# Estimates from a network trained on simulations for known or invented materials (not calculations)

non-crystalline 52Y2O3–40SiO2–8Sc2O3 (mol%)
functional: an ML model of a learned potential
density: 4.45 g cm⁻³

Cr5Au3O [P4/nmm, No. 129]
functional: ML-r2SCAN+rVV10
enthalpy of formation: -0.41 eV atom⁻¹

non-crystalline 91HfO2–5SiO2–4ZrO2 (mol%)
functional: ML-r2SCAN
remark: a learned potential made the glass
static dielectric constant ε_0: 18.5

FeRh2Ge4(100) surface [C2/m, No. 12]
functional: ML-r2SCAN
vacuum work function: 4.57 eV

SrLaAlGeO6(01-18) surface [R3, No. 146], from the bulk band edges
functional: ML-r2SCAN+U
VBM depth below vacuum: 6.84 eV

BaPtMn4 [Pmma], (001) surface
functional: ML-PBEsol
vacuum work function: 2.09 eV

junction between InP0.5625As0.4375 and Hg0.25Zn0.5Cd0.25Se on InP(001)
functional: ML-HSE06 + SOC
remark: this method failed a lab check
conduction-band offset (Hg0.25Zn0.5Cd0.25Se minus InAs0.4375P0.5625): -0.11 eV

BaZn2F7 [P422, No. 89]
functional: ML-HSE06
predicted energy gap: 0.00 eV

non-crystalline 58TeO2–42SrO (mol%)
functional: an ML model of a learned potential
density: 4.54 g cm⁻³

Sr2LaTi5O15(101) surface [P4/mbm, No. 127]
functional: ML-r2SCAN
surface energy γ: 0.93 J/m²

Pt(001)/Y2Si2O7(111) interface
functional: ML-r2SCAN+rVV10
remark: this method failed a lab check
work of separation (WoS): 1.09 J/m²

Sr2Pb3O8 [C2/m, No. 12]
functional: ML-r2SCAN
total (electronic + ionic) dielectric constant: 11.6

cubic Gd2O3(110)/cubic HfO2(110)
functional: ML-r2SCAN+rVV10
remark: this method failed a lab check
work of interfacial separation: 3.29 J/m²

non-crystalline C66B34 (density 2.601 g/cm³)
functional: ML-r2SCAN+rVV10
remark: a learned potential made the glass
Young's modulus E: 375 GPa

non-crystalline W77H23 (density 2.476 g/cm³)
functional: ML-r2SCAN+rVV10
remark: a learned potential made the glass
formation energy: 0.51 eV atom⁻¹

amorphous Si53Bi47 oxide
functional: ML-r2SCAN+rVV10
remark: a learned potential made the glass
density: 5.67 g cm⁻³

C18H20MnN4O6Se2 [P-1]
functional: ML-r2SCAN+rVV10
hole effective mass m_h*: 20.6 m_0

Cs4KNaFe2F12 [R-3m, No. 166], neutral F vacancy (VF), fluorine-rich environment
functional: ML-r2SCAN+U
defect formation energy: 4.58 eV

PrAu2In [Fm-3m], (311) surface
functional: ML-r2SCAN
vacuum work function: 3.64 eV

interface between TaS2 and ZnO(10-10)
functional: ML-r2SCAN
specific interfacial energy: 0.62 J/m²

CaLa2SnO6 [R3, No. 146]
functional: ML-r2SCAN
ε_∞: 4.08

CsFeRhRuO6 [C2221, No. 20]
functional: ML-r2SCAN+rVV10
B_0: 63 GPa

Li3Cd3SbAs2 [Imm2, No. 44]
functional: ML-r2SCAN+rVV10
enthalpy of formation: -0.49 eV atom⁻¹

La3Sc9Al4O24(31-1) surface [C2/c, No. 15]
functional: an ML model of the study of adsorption in HSE06+D4 (starting from r2SCAN's structures)
H adsorption energy (HSE06+D4): 0.11 eV